Formula  Symmetry  Case  Method  Remark  Result
CaGa2Te4  I-4  temperature: 300  ML-r2SCAN+rVV10  -  mean lattice thermal conductivity with one isotope of each element at 300 K by the Boltzmann equation in r2SCAN 0.66 W/(m K)
B1 In1 Na2 S4  I-4  -  ML-r2SCAN+rVV10  -  formation energy -0.93 eV/atom
Mn5 N6  P63/mcm  neutral missing nitrogen atom (VN), N-rich regime  ML-r2SCAN meta-GGA  -  formation energy 0.45 eV
Al1 Ir1 Si1  F-43m  -  ML-r2SCAN, quasi-harmonic to first order  -  mean linear thermal expansion at 300 K by r2SCAN 7.8 10⁻⁶/K
Ag4 Au5 Mg1  P4/mmm  -  ML-r2SCAN meta-GGA  -  bulk modulus 120 GPa
La12 Mg1 Ni6  Im-3  (1 1 0) surface  an ML model of the study of adsorption in HSE06+D4 (starting from r2SCAN+rVV10's structures)  -  adsorption energy of C by HSE06+D4 1.66 eV
InAs0.9375Sb0.0625–In0.125Al0.875P0.5625Sb0.4375 heterointerface (substrate: InP(001))  -  -  ML-HSE06+SOC  this method failed a lab check  electron barrier from the first layer into the second 0.85 eV
Rb1 Sb1 Se3  Cc  -  ML-r2SCAN meta-GGA  -  electron effective mass 0.65 m_e